1. CaZnSi2O6 (C2/c), (010) surface, from the bulk band edges: ML-HSE06 IP 8.37 eV
2. K5HF4 (R-3m): ML-r2SCAN effective mass of electrons 0.83 m_e
3. Ba2Ga2Te2O11 (P21/m): ML-HSE06 ion-clamped dielectric constant 3.36
4. BaSrAs₂ (#189): ML-r²SCAN+rVV10 effective mass of holes 0.77 m_e
5. C₄H₅GdN₂O₇S (#14): ML-HSE06 estimated band gap 4.81 eV
6. Sr₃Zn₃SnS₉ (#5): ML-HSE06 estimated band gap 2.45 eV
7. Cu2NiSi (I-4m2): ML-r2SCAN modulus of rigidity 55 GPa
8. Fe₃Al₂Si₄(010)/Ni₂B(101) interface, lattice match 4: ML-r²SCAN+rVV10 (remark: this method failed a lab check) work of separation W_sep 4.34 J/m2
9. RuAl(110)–Ti-terminated PbTiO₃(100) (tetragonal perovskite type) interface: ML-r²SCAN+rVV10 with HSE06 band edges Schottky barrier Φn 0.73 eV
10. PtNb on amorphous Al2O3: ML-r2SCAN (remark: a learned potential made the glass) unrelaxed interfacial separation energy per unit area 2.32 J/m2
11. amorphous 91.9HfO₂–6.5Nb₂O₅–1.6Al₂O₃ (mol%): ML-r2SCAN (remark: a learned potential made the glass) static dielectric constant 19.6
12. BaO (#225), F replacing O (F_O), in the growth that favours it most: ML-r²SCAN with HSE06 band edges (remark: further charges may be stable) energy of defect formation with the Fermi level at the gap centre -1.43 eV
13. amorphous Ge₄₉As₁₂S₂₈Fe₁₁: ML-r²SCAN+rVV10 (remark: a learned potential made the glass) energy of formation ΔEf -0.08 eV atom⁻¹
14. Br(IO₃)₃ (#173), (10-10) surface plane, from the bulk band edges: ML-HSE06 IP 8.72 eV
15. TlNi₁₅VSi₇O₃₂ (#8): ML-r²SCAN+U bulk modulus B0 169 GPa
16. bilayer CuC3NH4Cl: ML-r²SCAN+rVV10 (remark: this method failed a lab check) ideal work of separation 0.246 J/m2